Crystal; Symmetry; Method; CBM effective mass [m0]
C36H30Br2MgO2P2; No. 1; ML-r2SCAN+rVV10; 7.5
Cs3Ag2Br5; No. 71; ML-r2SCAN+rVV10; 0.42
Al2SnSe4; No. 66; ML-r2SCAN+rVV10; 0.54
Ag9Si2O8(NO3); No. 1; ML-r²SCAN; 0.67